Output of a DFT surrogate for materials that may not exist

Sr₆ReO₂ (space group C2/m) / ML-r2SCAN+rVV10 / ν: 0.277
ordered Mg₀.₂₅Zn₀.₇₅Se (space group P4̄3m), Na_Mg defect / ML-r2SCAN, against HSE06's band edges / deepest defect level measured from the nearest band edge: 0.53 eV
Cd15Zn16AlPS31 (space group Cm) / ML-HSEsol / magnetic moment per atom: 0.000 μB per atom
Pd₂CrS₄ (space group Imma) / ML-DFT-r2SCAN / μ0M: 0.185 T
Li₂BeSiSe₄ (space group Pmn2₁) / ML-r2SCAN shifted to the HSE06 gap / threshold energy for direct absorption of 1 per micrometer: 3.91 eV
Be7Tl3N2 (space group Cmmm) / ML-DFT-r2SCAN / cohesive energy including spin-orbit coupling: 3.53 eV/atom
KCaVBr6 (space group P63/mmc) / ML-r2SCAN+rVV10 shifted to the HSE06 gap / index of refraction at 589 nm for light polarized perpendicular to the c-axis: 1.86
Ti₃Se₂S₂ (space group C2/m) / ML-DFT-r2SCAN / bulk resistivity times mean free path along the axis where the product is largest: 59 ×10⁻¹⁶ Ω m²
ZrMgSn (space group P6₃/mmc) / ML-DFT-r2SCAN / imaginary dielectric function ε2 (interband only) at 1.25 eV: 23.0
Na₂CsAcF₆ (space group P2₁/c) / ML-r2SCAN shifted to the HSE06 gap / threshold energy for direct absorption of 1 per micrometer: 8.44 eV
Mg₂MoO₅ (space group Pnma) / ML-DFT-HSE06 / predicted Eg^dir: 3.76 eV
MgCN₂ (space group P4₁2₁2) / ML-DFT-r2SCAN / crystal density: 2.11 g/cm³